## ZrRuSi on AlN(000-1)
ML-r²SCAN results
interface energy: 2.1 J/m²

## Ba$_3$F$_{12}$FrLi$_2$ [No. 9]
ML-r²SCAN results
electron effective mass: 16 electron masses

## C$_4$H$_{14}$Cl$_4$HgO$_2$ [No. 14]
ML-r2SCAN+rVV10 results
hole mass: 5 m_e

## amorphous As20Si10Te48Se22
ML-HSE results
remark: a learned potential made the glass
estimated gap without tail states: 1.6 eV